Predictions of a model fitted to DFT for known or invented materials (not simulated directly)

When one copper and one lutetium atom with their lattice sites swapped in La2LuThCuO7 (space group #131) (charge: 0) is calculated with ML-r2SCAN, the total energy change on exchanging the positions of two nearby atoms is 1.6 eV. We ran ML-r2SCAN+rVV10 on one sulfur and one gold atom with their lattice sites swapped in WAuS (tungsten gold sulfide) (space group #187) (charge: 0) and found that its total energy change on exchanging the positions of two nearby atoms is 2.2 eV. When Sc and Mo on each other's sites in Sc2Mo3O12 (space group Pbcn) (charge: 0) is calculated with ML-r2SCAN, the total energy change on exchanging the positions of two nearby atoms is 5.1 eV. We ran ML-r2SCAN on one molybdenum and one vanadium atom with their lattice sites swapped in Ti3VIn3SnMo (space group #31) (charge: 0) and found that its total energy change on exchanging the positions of two nearby atoms is 0.1 eV. When one terbium and one ruthenium atom with their lattice sites swapped in pyrochlore Tb2Ru2O7 (charge: 0) is calculated with ML-r2SCAN, the total energy change on exchanging the positions of two nearby atoms is 3.1 eV. When one ruthenium and one scandium atom with their lattice sites swapped in Sc3RuIn4 intermetallic (space group #71) (charge: 0) is calculated with ML-r2SCAN, the total energy change on exchanging the positions of two nearby atoms is 1.9 eV. When one vanadium and one sulfur atom with their lattice sites swapped in Mn9V4Se12S6 (space group #2) (charge: 0) is calculated with ML-r2SCAN+rVV10, the total energy change on exchanging the positions of two nearby atoms is 3.5 eV. When one tantalum and one titanium atom with their lattice sites swapped in Ti3TaN4 (titanium tantalum nitride) (space group #221) (charge: 0) is calculated with ML-r2SCAN, the total energy change on exchanging the positions of two nearby atoms is -0.2 eV.